Crystal & Symmetry & Functional & Interband ε2 averaged over 800–2500 nm \\
\hline
SrCaLa2Se4 & P2/m & ML-r²SCAN+rVV10 & 3.5 \\
Al-Zr compound Al3Zr & P4/nmm, #129 & ML-r2SCAN & 24.7 \\